Predictions of a model fitted to DFT for materials that may not exist.

ML-r²SCAN+rVV10 run on La2AuInTe5 (space group Cmc2_1) finished: me* = 0.3 mₑ
ML-r²SCAN+rVV10 run on ordered CrSeBr0.5Cl0.5 (space group Pmm2) finished: me* = 0.6 mₑ